Crystal, Symmetry, Method, E_form [eV per atom]
CoHfS3 (cobalt hafnium sulfide), "Pmm2, no. 25", ML-r²SCAN+rVV10, -1.19